Within ML-DFT-r2SCAN, an amorphous SiO₂/HfO₂ gate stack with 50% Bi–50% Ta oxide dipole layer (remark: a learned potential made the glass; this method failed a lab check; the HfO2 is largely crystalline) is found to have a ΔVth of -0.47 V.

Within ML-DFT-r2SCAN, a-SiO₂/a-HfO₂ (Yb oxide layer) (remark: a learned potential made the glass; this method failed a lab check; the HfO2 is largely crystalline) is found to have a ΔVth of -0.25 V.

an amorphous SiO₂/HfO₂ gate stack with 75% V–25% Lu oxide dipole layer was studied in ML-DFT-r2SCAN (remark: a learned potential made the glass; this method failed a lab check; the HfO2 is largely crystalline), where its ΔVth equals -0.15 V.

Within ML-DFT-r2SCAN, an amorphous SiO₂/HfO₂ gate stack with 75% Ga–25% Pm oxide dipole layer (remark: a learned potential made the glass; this method failed a lab check; the HfO2 is largely crystalline) is found to have a ΔVth of -0.10 V.